Estimated by a model fitted to DFT

Calculations on Au incorporated on the Si sublattice adjacent to Al incorporated on the Si sublattice in 4H-SiC with ML-predicted HSE06 yield an Eb (isolated defects minus complex) for Fermi energy at the conduction band edge of -1 eV. Calculations on interstitial F next to interstitial F in C in Fd-3m with ML-estimated HSE06 yield an Eb (isolated defects minus complex) for (F_i–F_i)^{-1} formed from F_i^{-1} + F_i^{-1} + h⁺ of 0.4 eV. With surrogate HSE06, we obtain for In on Ga's site next to interstitial Li in β-Ga2O3 in C2/m an Eb (isolated defects minus complex) for (In_Ga–Li_i)^{+1} formed from In_Ga^{0} + Li_i^{+1} of 0.03 eV. Calculations on interstitial vanadium adjacent to Ta incorporated on the Ti sublattice in rutile TiO2 with surrogate HSE06 yield an Eb (isolated defects minus complex) for neutral defects of 0.29 eV. With ML-estimated HSE06, we obtain for interstitial vanadium adjacent to substitutional Sn in Si-I an Eb (isolated defects minus complex) for (Sn_Si–vanadium_i)^{0} formed from Sn_Si^{0} + vanadium_i^{0} of 0.12 eV. With surrogate HSE06, we obtain for La incorporated on the Hf sublattice adjacent to Fe incorporated on the Hf sublattice in monoclinic HfO2 an Eb (isolated defects minus complex) for neutral defects of 0.86 eV. Calculations on La incorporated on the Al sublattice adjacent to B incorporated on the Al sublattice in wurtzite AlN with estimated HSE06 yield an Eb (isolated defects minus complex) for neutral defects of 0.59 eV. Calculations on interstitial Mn adjacent to interstitial F in wurtzite GaN with surrogate HSE06 yield an Eb (isolated defects minus complex) for (F_i–Mn_i)^{0} formed from F_i^{-1} + Mn_i^{+1} of 1.04 eV.